Estimated by a model fitted to DFT

Pt3Ge2(001) on SrTiO3(100) by ML-predicted r²SCAN+rVV10 (remark: this method failed a lab check: work of separation) -> work of separation 1.02 J/m²
I-42m V3S(101) on P4/mbm Nb3B2(110) by ML-predicted r²SCAN+rVV10 -> work of separation 3.86 J/m²
Ti2GaN(0001) on Ag2BaGeS4(100) by ML-predicted r²SCAN+rVV10 (remark: this method failed a lab check: work of separation) -> work of separation 2.88 J/m²
ScTe(10-10) on Hf2Si(101) by ML-predicted r²SCAN+rVV10 -> work of separation 1.26 J/m²
P6/mmm AlB2(0001) on R3m InSe(0001) by ML-predicted r²SCAN+rVV10 (remark: this method failed a lab check: work of separation) -> work of separation 0.35 J/m²
Ce(111) in contact with Nb-terminated Nb2AlC(0001) by ML-predicted r²SCAN+rVV10 (remark: this method has passed no lab check, and failed one on pairs that react) -> work of separation 3.44 J/m²
Y3Ge5(001) on YbSi2(11-21) by ML-predicted r²SCAN+rVV10 -> work of separation 1.73 J/m²
Pm-3m CuAu3(111) on P63/mmc Hf3Al3C5(0001) by ML-predicted r²SCAN+rVV10 -> work of separation 3.18 J/m²
HfS2(0001) on MgF2(101) by ML-predicted r²SCAN+rVV10 -> work of separation 0.24 J/m²
Fm-3m CoSi2(110) on Immm Nb3B4(001) by ML-predicted r²SCAN+rVV10 -> work of separation 4.14 J/m²
SnSe(100) [Pnma] on Tl2O(0001) by ML-predicted r²SCAN+rVV10 -> work of separation 0.43 J/m²
Li2Te(111) on MgO2H2(0001) by ML-predicted r²SCAN+rVV10 -> work of separation 0.34 J/m²
YP(100) on SrAgP(10-10) by ML-predicted r²SCAN+rVV10 (remark: this method failed a lab check: work of separation) -> work of separation 0.67 J/m²
TiC(100) on KI(100) by ML-predicted r²SCAN+rVV10 (remark: this method failed a lab check: work of separation) -> work of separation 0.27 J/m²
Sb2Te(0001) on Nb3Au(111) by ML-predicted r²SCAN+rVV10 -> work of separation 2.46 J/m²
Fm-3m Pd(111) on I4/mmm RbAgO(101) by ML-predicted r²SCAN+rVV10 (remark: this method failed a lab check: work of separation) -> work of separation 0.95 J/m²
P63/mmc Lu(10-10) on Fm-3m Co(100) by ML-predicted r²SCAN+rVV10 -> work of separation 3.67 J/m²
MgSe(100) on BaMg2As2(0001) by ML-predicted r²SCAN+rVV10 -> work of separation 0.71 J/m²
Sc3InN(110) on LaPt2(110) by ML-predicted r²SCAN+rVV10 -> work of separation 2.91 J/m²
ZrIr3(111) on Mn2Au(110) by ML-predicted r²SCAN+rVV10 -> work of separation 4 J/m²
TiAlN2(001) [rock salt (100)] on RbLuS2(0001) by ML-predicted r²SCAN+rVV10 (remark: this method failed a lab check: work of separation) -> work of separation 0.22 J/m²
F-43m InAs(110) on I4/mmm Ba2ZrO4(001) by ML-predicted r²SCAN+rVV10 -> work of separation 0.57 J/m²
Rh2P(111) on Pt2B(0001) by ML-predicted r²SCAN+rVV10 -> work of separation 3.07 J/m²
ZrW2(100) on NiSi3P4(100) by ML-predicted r²SCAN+rVV10 (remark: this method failed a lab check: work of separation) -> work of separation 4.46 J/m²
I-42d CuBSe2(110) on Pnma Sr3SiO(100) by ML-predicted r²SCAN+rVV10 -> work of separation 1.25 J/m²
TbZn(100) on ThRh3(111) by ML-predicted r²SCAN+rVV10 -> work of separation 3.6 J/m²
Au(001) in contact with quartz-structured SiO2(0001) by ML-predicted r²SCAN+rVV10 (remark: this method failed a lab check: a work of adhesion's change between two substrates) -> work of separation 0.35 J/m²
Cr5B3(001) on PrPt2(110) by ML-predicted r²SCAN+rVV10 -> work of separation 4.18 J/m²
RuAl(111) on HoMg(100) by ML-predicted r²SCAN+rVV10 -> work of separation 4.1 J/m²
TbMg(110) on SnSe(010) [Cmcm] by ML-predicted r²SCAN+rVV10 (remark: this method failed a lab check: work of separation) -> work of separation 1.56 J/m²
P4/mmm PdHg(111) on Pn-3m Ag2O(100) by ML-predicted r²SCAN+rVV10 (remark: this method failed a lab check: work of separation) -> work of separation 1.97 J/m²
Sn(100) on monoclinic MoO2(010) by ML-predicted r²SCAN+rVV10 -> work of separation 0.79 J/m²